Approximate values: calculated results with some random noise added.

According to approximate r²SCAN+rVV10 with HSE06 band edges, the CBO (top layer relative to the bottom layer) for WSSe on ZrSe2 equals 1.39 eV.
Approximate r²SCAN+rVV10 with HSE06 band edges puts the CBO (top layer relative to the bottom layer) for BiBrTe on WSe2 at -0.9 eV.
Entry for WTeSe/PtTe<sub>2</sub> bilayer: approximate r²SCAN+rVV10 with HSE06 band edges CBO (top layer relative to the bottom layer) = 0.00 eV.
In this work, the CBO (top layer relative to the bottom layer) for ZrSe<sub>2</sub>/Mo<sub>0.5</sub>W<sub>0.5</sub>Te<sub>2</sub> bilayer (remark: unreliable, as it has next to no gap) at the approximate r²SCAN+rVV10 with HSE06 band edges level is about -0.97 eV.
Approximate r²SCAN+rVV10 with HSE06 band edges predicts the CBO (top layer relative to the bottom layer) for Bi<sub>2</sub>Te<sub>2</sub>Se/SnSe<sub>2</sub> bilayer to be 0.5 eV.
Modelling ZrSSe/MoSTe bilayer (remark: unreliable, as it has next to no gap) with approximate r²SCAN+rVV10 with HSE06 band edges, one finds that the CBO (top layer relative to the bottom layer) is -1.56 eV.
Note that the approximate r²SCAN+rVV10 with HSE06 band edges CBO (top layer relative to the bottom layer) for CaI2 on PtS2 is 1.91 eV.
The value we adopt for the approximate r²SCAN+rVV10 with HSE06 band edges CBO (top layer relative to the bottom layer) of GaS on SbI3 is 0.39 eV.
For MoS<sub>2</sub>/MgAl<sub>2</sub>S<sub>4</sub> bilayer, the CBO (top layer relative to the bottom layer) at the approximate r²SCAN+rVV10 with HSE06 band edges level of theory is -1.1 eV.
For GaSe/Bi<sub>2</sub>Se<sub>3</sub> bilayer, we find the approximate r²SCAN+rVV10 with HSE06 band edges CBO (top layer relative to the bottom layer) to be 2.00 eV.
The value we adopt for the approximate r²SCAN+rVV10 with HSE06 band edges CBO (top layer relative to the bottom layer) of MoTeSe/GaS bilayer is about -0.21 eV.
